Estimates for ideal, clean interfaces

{"formula": "Fm-3m NbC(100) on a P4/nmm SrHBr(001) substrate", "xc": "ML-predicted r2SCAN+rVV10", "remark": "this method failed a lab check: work of separation", "W_sep [J m-2]": 0.37}
{"formula": "CuAl2-type Ni₂B(112) covered by Ru(0001)", "xc": "ML-predicted r2SCAN+rVV10", "remark": "this method has passed no lab check, and failed one on pairs that react", "W_sep [J m-2]": 4.72}
{"formula": "Pnma SrHfO₃(010) on a Fd-3m ZnRh₂O₄(100) substrate", "xc": "ML-predicted r2SCAN+rVV10", "W_sep [J m-2]": 2.25}
{"formula": "Fm-3m Au(111) on a F-43m CuCl(110) substrate", "xc": "ML-predicted r2SCAN+rVV10", "remark": "this method failed a lab check: work of separation", "W_sep [J m-2]": 0.91}
{"formula": "Cmcm YGe(010) on P6/mmm YSi2(11-20)", "xc": "ML-predicted r2SCAN+rVV10", "W_sep [J m-2]": 1.58}
{"formula": "P4/nmm ThOTe(001) on P-3m1 SrMg2Sb2(0001)", "xc": "ML-predicted r2SCAN+rVV10", "W_sep [J m-2]": 0.43}
{"formula": "Pm-3m NdCd(110) on a R-3m RbNdSe₂(0001) substrate", "xc": "ML-predicted r2SCAN+rVV10", "remark": "this method failed a lab check: work of separation", "W_sep [J m-2]": 0.27}
{"formula": "P-6m2 ZrTe(10-10) on an I-4 ZnGa₂Se₄(100) substrate", "xc": "ML-predicted r2SCAN+rVV10", "remark": "this method failed a lab check: work of separation", "W_sep [J m-2]": 0.25}
{"formula": "Fm-3m TiN(100) on an I-4 ZnIn₂Te₄(001) substrate", "xc": "ML-predicted r2SCAN+rVV10", "remark": "this method failed a lab check: work of separation", "W_sep [J m-2]": 1.01}
{"formula": "Cmce P(010) on a P-4m2 HgCdTe₂(112) [zincblende (110)] substrate", "xc": "ML-predicted r2SCAN+rVV10", "W_sep [J m-2]": 0.23}
{"formula": "P-3m1 Ba₃MgNb₂O₉(11-20) on an Ama2 Sr₂SnS₄(100) substrate", "xc": "ML-predicted r2SCAN+rVV10", "W_sep [J m-2]": 0.91}
{"formula": "P6₃mc CdS(10-10) on a P2₁/m Zn₃Mo₂O₉(001) substrate", "xc": "ML-predicted r2SCAN+rVV10", "W_sep [J m-2]": 0.67}
{"formula": "P6₃/mmc LiNbO₂(0001) on a R-3c Ga₂O₃(0001) substrate", "xc": "ML-predicted r2SCAN+rVV10", "W_sep [J m-2]": 2.03}
{"formula": "Ta(110) on MgTiO3(10−14) (ilmenite structure)", "xc": "ML-predicted r2SCAN+rVV10", "remark": "this method failed a lab check: a work of adhesion's change between two substrates", "W_sep [J m-2]": 1.98}
{"formula": "Pnma FeB(001) on a P6₃/mmc Re(0001) substrate", "xc": "ML-predicted r2SCAN+rVV10", "W_sep [J m-2]": 4.42}
{"formula": "Ta-terminated ε-Fe2N-type Ta₂N(0001) covered by Na(110)", "xc": "ML-predicted r2SCAN+rVV10", "remark": "this method has passed no lab check, and failed one on pairs that react", "W_sep [J m-2]": 1.61}
{"formula": "Cmcm V₂B₃(010) on a P4₂/mmc PtS(110) substrate", "xc": "ML-predicted r2SCAN+rVV10", "remark": "this method failed a lab check: work of separation", "W_sep [J m-2]": 3.65}
{"formula": "P6₃/mcm Nb₅N₆(0001) on a Fm-3m Rh(111) substrate", "xc": "ML-predicted r2SCAN+rVV10", "W_sep [J m-2]": 2.74}
{"formula": "Pm-3m TmAu(110) on Pmc21 AlInN2(010) [wurtzite (10-10)]", "xc": "ML-predicted r2SCAN+rVV10", "remark": "this method failed a lab check: work of separation", "W_sep [J m-2]": 2.66}
{"formula": "P6₃/mmc Tm(0001) on a Pbam Y₄C₅(010) substrate", "xc": "ML-predicted r2SCAN+rVV10", "W_sep [J m-2]": 2.99}
{"formula": "Zn(0001) on MoC(10−11) (tungsten carbide structure)", "xc": "ML-predicted r2SCAN+rVV10", "remark": "this method has passed no lab check, and failed one on pairs that react", "W_sep [J m-2]": 2.48}
{"formula": "Fm-3m VH2(111) on P63/mcm Zr5Si3(0001)", "xc": "ML-predicted r2SCAN+rVV10", "W_sep [J m-2]": 2.72}
{"formula": "Fm-3m Cu(100) on a P6₃/mmc Tc(10-11) substrate", "xc": "ML-predicted r2SCAN+rVV10", "W_sep [J m-2]": 4.15}
{"formula": "Pm-3m TiRe(100) on Pnma YScO3(100)", "xc": "ML-predicted r2SCAN+rVV10", "remark": "this method failed a lab check: work of separation", "W_sep [J m-2]": 2.34}